{"formula": "C2MgMnN4", "sg": "R-3m", "case": "(0001)-oriented surface", "xc": "ML-r2SCAN", "surface formation energy [J m-2]": 0.8}
{"formula": "GeMoNb2S6", "sg": "P6_322", "xc": "ML-r2SCAN", "high-frequency relative permittivity": 16}
{"formula": "melt-quenched amorphous Ge37S35Nb28", "xc": "ML-r2SCAN+rVV10", "remark": "a learned potential made the glass", "elastic modulus (E) [GPa]": 73}
{"formula": "Zr3Cu", "sg": "Pm-3n", "xc": "ML-r2SCAN", "incompressibility [GPa]": 107}
{"formula": "Fe3Ni–a-ZrO2 interface", "xc": "ML-r2SCAN", "remark": "a learned potential made the glass", "unrelaxed W_sep [J m-2]": 2.1}
{"formula": "PbZr0.75Sn0.25O3/SrHf0.25Sn0.75O3 on K0.5Ag0.5TaO3(001)", "xc": "an ML model of a dielectric-dependent hybrid with spin–orbit coupling", "remark": "this method failed a lab check", "valence-band edge of PbZr0.75Sn0.25O3 above that of SrHf0.25Sn0.75O3 [eV]": 1.4}
{"formula": "Cs7F12Se", "sg": "P-1", "xc": "ML-r2SCAN", "incompressibility [GPa]": 21}
{"formula": "Ir", "sg": "Fm-3m", "case": "dilute solid solution of selenium", "xc": "ML-r2SCAN", "heat of solution with respect to the pure elemental solute [eV]": 2.8}
{"formula": "Mn2CrSbO6", "sg": "P21", "xc": "ML-r2SCAN+U", "remark": "without LO-TO splitting", "highest optical phonon frequency at Γ [cm-1]": 698}
{"formula": "melt-quenched amorphous B0.46Zr0.32Mg0.22O0.45N0.73", "xc": "ML-r2SCAN+rVV10", "remark": "a learned potential made the glass", "mass density ρm [g/cm³]": 3.8}
{"formula": "Pt(111) on YF3(111) (β-YF3 structure)", "xc": "ML-r2SCAN+rVV10 with HSE06 band edges", "n-type SBH [eV]": 5.3}
{"formula": "Al0.3125Ga0.6875As0.4375P0.5625/AlAs heterojunction, pseudomorphic on GaP(110)", "xc": "ML-HSE06 with spin–orbit coupling", "remark": "this method failed a lab check", "valence-band edge of Al0.3125Ga0.6875As0.4375P0.5625 above that of AlAs [eV]": 0.0}
{"formula": "GeNa2Zr", "sg": "Pmma", "xc": "ML-r2SCAN", "predicted bandgap energy [eV]": 0.0}
{"formula": "Ga0.875Al0.125Sb/Ga0.5In0.5As heterojunction, pseudomorphic on In0.1875Al0.8125As0.8125Sb0.1875(001)", "xc": "ML-HSE06 with spin–orbit coupling", "remark": "this method failed a lab check", "valence-band edge of Al0.125Ga0.875Sb above that of In0.5Ga0.5As [eV]": 0.8}
{"formula": "Ca2Cl6Cu", "sg": "Cmce", "xc": "ML-r2SCAN", "incompressibility [GPa]": 29}
{"formula": "Ag3AlHfTe4", "sg": "P-43m", "xc": "ML-r2SCAN+rVV10", "predicted bandgap energy [eV]": 1.4}
{"formula": "ordered AuGaTe1.5Se0.5", "sg": "C2", "case": "(001)-oriented surface", "xc": "ML-r2SCAN+rVV10", "surface formation energy [J m-2]": 0.4}
{"formula": "C14H14CoBr2O8", "sg": "P-1", "xc": "ML-r2SCAN+rVV10", "remark": "without LO-TO splitting", "highest optical phonon frequency at Γ [cm-1]": 3462}
{"formula": "Ca3Mn3N5Ti3", "sg": "R-3", "case": "neutral vacant N site, in the nitrogen-rich limit", "xc": "ML-r2SCAN", "formation enthalpy [eV]": 3.6}
{"formula": "VRuTe4 homobilayer", "xc": "ML-r2SCAN+rVV10", "remark": "this method failed a lab check", "W_sep [J m-2]": 0.38}
{"formula": "InAs/In0.0625Al0.3125Ga0.625As0.125Sb0.875 heterojunction, pseudomorphic on In0.125Al0.875Sb(110)", "xc": "ML-HSE06 with spin–orbit coupling", "remark": "this method failed a lab check", "valence-band edge of InAs above that of In0.0625Al0.3125Ga0.625As0.125Sb0.875 [eV]": -0.4}
{"formula": "Al3Sc(111) on TaN(10−10) (tungsten carbide structure)", "xc": "ML-r2SCAN+rVV10", "remark": "this method failed a lab check", "ideal work of separation [J m-2]": 2.3}
{"formula": "YPtAl11", "sg": "C2/m", "xc": "ML-r2SCAN", "incompressibility [GPa]": 98}
{"formula": "CCe3I5", "sg": "P-1", "xc": "ML-r2SCAN+U", "electron effective mass m* [m₀]": 6}
{"formula": "In0.1875Ga0.8125As0.6875Sb0.3125/InP on InP(001)", "xc": "ML-HSE06 with spin–orbit coupling", "remark": "this method failed a lab check", "valence-band edge of In0.1875Ga0.8125As0.6875Sb0.3125 above that of InP [eV]": 0.7}
{"formula": "In0.625Ga0.375As0.125P0.875/AlAs heterojunction, pseudomorphic on InP(001)", "xc": "ML-HSE06 with spin–orbit coupling", "remark": "this method failed a lab check", "valence-band edge of In0.625Ga0.375As0.125P0.875 above that of AlAs [eV]": 0.1}
{"formula": "melt-quenched amorphous ZrO2-SiO2 (44 mol% SiO2, balance ZrO2)", "xc": "ML-r2SCAN with HSE06's shift", "remark": "a learned potential made the glass; this method failed a lab check", "predicted Tauc bandgap Eg [eV]": 5.5}
{"formula": "ZnInSe2", "sg": "Pnma", "xc": "ML-r2SCAN+rVV10, without spin-orbit coupling, over all directions", "electron effective mass m* [m₀]": 0.4}
{"formula": "BiRh3Sn", "sg": "Pnma", "xc": "ML-r2SCAN", "formation enthalpy [eV per atom]": -0.2}
{"formula": "In2Sc3Te12Y3", "sg": "P6_3mc", "xc": "ML-r2SCAN", "r2SCAN-BTE orientationally averaged lattice thermal conductivity at room temperature in the isotopically pure limit [W/mK]": 1.1}
{"formula": "amorphous As23Te77", "xc": "ML-r2SCAN+D3", "remark": "a learned potential made the glass", "predicted bandgap energy with band tails omitted [eV]": 0.9}
{"formula": "BaBON", "sg": "P21/c", "xc": "ML-r2SCAN", "hole effective mass mh* [m₀]": 4}